Estimated by a model fitted to DFT

{"compound": "monoclinic HfO2", "space_group": "P21/c", "system": "Ag on Hf's site next to Sc on Hf's site", "method": "surrogate HSE06", "remark": "shallow levels aren't counted", "(-3/-4) defect level below the bottom of the conduction band [eV]": 3.35}
{"compound": "4H-SiC", "space_group": "P63mc", "system": "As on Si's site next to Mg on Si's site", "method": "ML-HSE06", "remark": "shallow levels aren't counted", "(0/-1) defect level above the top of the valence band [eV]": 0.8}